| Compound | Functional | Remark | Unrelaxed W_sep [J/m^2] |
|---|---|---|---|
| a-ZrO2/Sb3Ca interface | ML-r2SCAN meta-GGA | a learned potential made the glass | 1.5 |